Approximate values: calculated results with some random noise added.

If approximate r²SCAN is used for W on Hf's site in HfZrO4 (Pc, an ordered alloy), the resulting metastable (1−/2−) defect level above the top of the valence band is 4.00 eV.
Note on a complex of C replacing N and Ge replacing Al (C_N–Ge_Al) in 2H-AlN: metastable (1−/2−) defect level above the top of the valence band with approximate r²SCAN is 4.08 eV.
[approximate HSE] The metastable (0/1−) defect level above the top of the valence band for a complex of an O-on-N antisite and a H interstitial defect (O_N–Hᵢ) in Si₂N₂O (Cmc2₁, orthorhombic) is 6.49 eV.
With exchange and correlation described by approximate r²SCAN, the metastable (2−/3−) defect level above the top of the valence band for a complex of Hf replacing Si and a vacant Si site (Hf_Si–Va_Si) in β-Si₃N₄ (remark: the host may rearrange around Hf_Si–v_Si(-2); Hf_Si–v_Si can rearrange into a lower defect) is about 2.4 eV.
With approximate HSE, the metastable (1−/2−) defect level above the top of the valence band for a vacant Sc site (Va_Sc) in bixbyite Sc₂O₃ is about 2.36 eV.
If approximate HSE is used for a complex of Ta replacing Zr and a vacant Zr site (Ta_Zr–Va_Zr) in monoclinic ZrO₂ (P2₁/c, monoclinic), the resulting metastable (1−/2−) defect level above the top of the valence band is 2.7 eV.
We consider a complex of Mo replacing In and a vacant In site (Mo_In–Va_In) in cubic In₂O₃ (remark: the host may rearrange around Mo_In–v_In(+3)), for which the approximate HSE metastable (3+/2+) defect level above the top of the valence band is 1.66 eV.
